| compound | space group | system | theory | remark | result |
|---|---|---|---|---|---|
| rhombohedral silicon oxide phosphate | #148 | C-for-O substitution, in the growth limit that most favours this defect | ML-r2SCAN with HSE06 band edges | further charges may be stable | formation energy (EF = Eg/2) 4.77 eV |
| monoclinic gallium monotelluride | #12 | H interstitial | an ML model of the study of a defect (r2SCAN+rVV10, against HSE06's band edges) | further charges may be stable | defect formation energy for a midgap Fermi level, minimized over the allowed atomic chemical potentials 1.64 eV |
| trigonal germanium carbide | #156 | B-for-C substitution, in the growth limit that most favours this defect | ML-r2SCAN with HSE06 band edges | further charges may be stable | formation energy (EF = Eg/2) 1.04 eV |
| triclinic Ta3GaN6 | #2 | La-for-Ga substitution, in the growth limit that most favours this defect | ML-r2SCAN with HSE06 band edges | further charges may be stable | formation energy (EF = Eg/2) 2.45 eV |